Estimates for ideal, clean interfaces

At the ML-predicted r²SCAN+rVV10 level, Pm-3m HfIr3(100) on Pm-3n Nb3Sn(110) shows an interface separation energy of 5.96 J/m^2.